Estimates, from a fitted model

Columns: ML-estimated band gap [eV]; ML-estimated Debye characteristic temperature [kelvins]; ML-estimated modulus of compression [gigapascals]
CdRb2S6Sn2 | 2.56, 180, 20.3
Cs2In2O14Se4Si | 4.69, 270, 35.6
MnGeTe3 | 0.54, 180, 32.1
Pb2NiSe5 | 0.58, 160, 37.8
GeLi2Te3 | 0.78, 160, 22.9
Cd2Ga2Se5 | 2.07, 200, 43.5
Cl6KLuRb2 | 6.96, 180, 18.5
F6PbRb2 | 5.24, 170, 20.1